These calculated values have been blurred a little, so none is exact

approximate HSE06 run on HfO2 (space group Pca21), Li migration by the interstitial mechanism, polar orthorhombic, charge +1 finished: migration barrier (along [0 0 1]) = 1.23 eV
approximate HSE06 run on 4H-SiC, titanium–phosphorus defect pair (Ti_{Si}–P_{C}) (remark: at or just beyond a band edge in HSE06) finished: transition level above valence band (0/-1) = 3.87 eV